- Si(110)–ScIr interface, with segregated Au: ML-r²SCAN with HSE06 band edges (remark: this method failed a lab check) Schottky barrier Φn 0.4 eV
- SiGe(001)–RuAl interface: ML-r²SCAN with HSE06 band edges (remark: this method failed a lab check) Schottky barrier Φn 0.8 eV
- α-Ga₂O₃(0001)–Zr₂Si interface: ML-r²SCAN with HSE06 band edges (remark: this method failed a lab check) Schottky barrier Φn 0.0 eV
- AlGaN₂(0001)–PtGe₂ interface: ML-r²SCAN with HSE06 band edges (remark: this method failed a lab check) Schottky barrier Φn 1.9 eV